Estimated by a model fitted to DFT

ML-estimated r²SCAN+rVV10 gives I4/mcm V5Si3(110) on Pm-3m ErMg(110) an interfacial work of separation of 3 J/m².
ML-estimated r²SCAN+rVV10 predicts that ScNi2(111) deposited on Ru5Si3(100) has an interfacial work of separation of 4.6 J/m².
ML-estimated r²SCAN+rVV10 predicts that Bi2O2Te(101) deposited on CaZnF4(112) has an interfacial work of separation of 0.4 J/m².
ML-estimated r²SCAN+rVV10 gives P42/nmc ZrO2(101) on Pmn21 AgCd2GaS4(110) an interfacial work of separation of 0.6 J/m².
ML-estimated r²SCAN+rVV10 predicts that Nb4O5(101) deposited on Ta(110) has an interfacial work of separation of 3.3 J/m².
ML-estimated r²SCAN+rVV10 predicts that Ti3SiC2(0001) deposited on 4H SiC(0001)B (remark: this method failed a lab check: work of separation) has an interfacial work of separation of 6.3 J/m².
ML-estimated r²SCAN+rVV10 gives Fe3Al2Si4(001) deposited on MoGe2(001) an interfacial work of separation of 4 J/m².
ML-estimated r²SCAN+rVV10 predicts that Y2BiO2(103) deposited on VH2(111) has an interfacial work of separation of 1.2 J/m².